A fitted model's guesses for known or invented materials (not simulated directly):

At the ML-HSEsol level, As2 Ca1 S6 Si1 [Cm, No. 8] (remark: without LO-TO splitting) shows a highest phonon wavenumber at q = 0 (without LO–TO splitting) of 562 1/cm.
According to ML-r²SCAN+rVV10, Ba1 Cu1 Sc1 Se1 Te2 [P2₁/c, No. 14] (remark: without LO-TO splitting) has a highest phonon wavenumber at q = 0 (without LO–TO splitting) of 233 1/cm.
At the ML-r2SCAN meta-GGA level, O12 Sc2 Se3 [P2₁/c, No. 14] (remark: without LO-TO splitting) shows a highest phonon wavenumber at q = 0 (without LO–TO splitting) of 1013 1/cm.
According to ML-r2SCAN meta-GGA, Hf3 Te2 [P2₁/m, No. 11] (remark: without LO-TO splitting) has a highest phonon wavenumber at q = 0 (without LO–TO splitting) of 181 1/cm.
At the ML-r²SCAN+rVV10 level, Ag2 Cs2 Se4 U1 [C2/m, No. 12] (remark: without LO-TO splitting) shows a highest phonon wavenumber at q = 0 (without LO–TO splitting) of 197 1/cm.
At the ML-r²SCANh level, Ba3 O7 Sn2 [Ccce, No. 68] (remark: without LO-TO splitting) shows a highest phonon wavenumber at q = 0 (without LO–TO splitting) of 724 1/cm.
At the ML-r2SCAN meta-GGA level, C8 Ca1 O16 Ti2 [P2₁/c, No. 14] (remark: without LO-TO splitting) shows a highest phonon wavenumber at q = 0 (without LO–TO splitting) of 1895 1/cm.
At the ML-r2SCAN meta-GGA level, Bi4 Ca1 Mg5 [P3̄m1, No. 164] (remark: without LO-TO splitting) shows a highest phonon wavenumber at q = 0 (without LO–TO splitting) of 241 1/cm.
According to ML-r²SCAN+rVV10, Cs1 Eu1 S4 Si1 [P2₁2₁2₁, No. 19] (remark: without LO-TO splitting) has a highest phonon wavenumber at q = 0 (without LO–TO splitting) of 548 1/cm.
According to ML-r2SCAN meta-GGA, Ba7Ca3Ce14Np7AsN36 [Pm] (remark: without LO-TO splitting) has a highest phonon wavenumber at q = 0 (without LO–TO splitting) of 646 1/cm.
According to ML-r²SCAN+U, La3 O7 W1 [Pccm, No. 49] (remark: without LO-TO splitting) has a highest phonon wavenumber at q = 0 (without LO–TO splitting) of 777 1/cm.
According to ML-r2SCAN meta-GGA, In2 Mg1 P1 S2 [P4̄, No. 81] (remark: without LO-TO splitting) has a highest phonon wavenumber at q = 0 (without LO–TO splitting) of 345 1/cm.
At the ML-HSEsol level, Br8 Cl1 Li2 Pt1 Sb1 Zn3 [P1̄, No. 2] (remark: without LO-TO splitting) shows a highest phonon wavenumber at q = 0 (without LO–TO splitting) of 382 1/cm.
At the ML-r2SCAN meta-GGA level, LiZn2AlSe4 [R3m] (remark: without LO-TO splitting) shows a highest phonon wavenumber at q = 0 (without LO–TO splitting) of 443 1/cm.
According to ML-r²SCAN+rVV10, Ni1 Rb5 Ta2 [P6₃/mmc, No. 194] (remark: without LO-TO splitting) has a highest phonon wavenumber at q = 0 (without LO–TO splitting) of 298 1/cm.
At the ML-r²SCANh level, GaAl4Sb5 [I-4] (remark: without LO-TO splitting) shows a highest phonon wavenumber at q = 0 (without LO–TO splitting) of 327 1/cm.
According to ML-r2SCAN meta-GGA, K1 O1 Rb1 [R3m, No. 160] (remark: without LO-TO splitting) has a highest phonon wavenumber at q = 0 (without LO–TO splitting) of 267 1/cm.
At the ML-r²SCAN+rVV10 level, Mn1 Ra1 S3 Sr1 [Pnma, No. 62] (remark: without LO-TO splitting) shows a highest phonon wavenumber at q = 0 (without LO–TO splitting) of 324 1/cm.
According to ML-r2SCAN meta-GGA, O3 S1 Tm3 [C2, No. 5] (remark: without LO-TO splitting) has a highest phonon wavenumber at q = 0 (without LO–TO splitting) of 553 1/cm.
At the ML-r2SCAN meta-GGA level, Hf1 Nd2 S5 [Amm2, No. 38] (remark: without LO-TO splitting) shows a highest phonon wavenumber at q = 0 (without LO–TO splitting) of 353 1/cm.
According to ML-r2SCAN meta-GGA, O8 Ru2 Sn1 Zn1 [P4mm, No. 99] (remark: without LO-TO splitting) has a highest phonon wavenumber at q = 0 (without LO–TO splitting) of 779 1/cm.
According to ML-r2SCAN meta-GGA, B1 Nb1 O12 P2 S1 [Cc, No. 9] (remark: without LO-TO splitting) has a highest phonon wavenumber at q = 0 (without LO–TO splitting) of 1455 1/cm.
According to ML-r2SCAN meta-GGA, SrAgYS3 [P21/m] (remark: without LO-TO splitting) has a highest phonon wavenumber at q = 0 (without LO–TO splitting) of 291 1/cm.
According to ML-r2SCAN meta-GGA, Ge1 Sc3 Se2 [Immm, No. 71] (remark: without LO-TO splitting) has a highest phonon wavenumber at q = 0 (without LO–TO splitting) of 260 1/cm.
According to ML-r²SCAN+U+rVV10, Cs2 F6 Rb1 W1 [Fm3̄m, No. 225] (remark: without LO-TO splitting) has a highest phonon wavenumber at q = 0 (without LO–TO splitting) of 541 1/cm.
According to ML-r2SCAN meta-GGA, Al3 Na3 O12 W2 [P1̄, No. 2] (remark: without LO-TO splitting) has a highest phonon wavenumber at q = 0 (without LO–TO splitting) of 975 1/cm.
According to ML-r2SCAN meta-GGA, Al1 Ga7 Sb8 [Fdd2, No. 43] (remark: without LO-TO splitting) has a highest phonon wavenumber at q = 0 (without LO–TO splitting) of 306 1/cm.
According to ML-r2SCAN meta-GGA, F6 Os1 Rb1 [R3̄, No. 148] (remark: without LO-TO splitting) has a highest phonon wavenumber at q = 0 (without LO–TO splitting) of 670 1/cm.
According to ML-r²SCAN+U, As8 Co2 La7 O8 S14 Tl1 [R3, No. 146] (remark: without LO-TO splitting) has a highest phonon wavenumber at q = 0 (without LO–TO splitting) of 583 1/cm.
At the ML-r2SCAN meta-GGA level, CsSnF3 [Pnma] (remark: without LO-TO splitting) shows a highest phonon wavenumber at q = 0 (without LO–TO splitting) of 480 1/cm.
At the ML-r²SCAN+rVV10 level, LaScN2 [C2221] (remark: without LO-TO splitting) shows a highest phonon wavenumber at q = 0 (without LO–TO splitting) of 654 1/cm.
At the ML-r2SCAN meta-GGA level, Na2 O12 Se4 Zn3 [P1, No. 1] (remark: without LO-TO splitting) shows a highest phonon wavenumber at q = 0 (without LO–TO splitting) of 852 1/cm.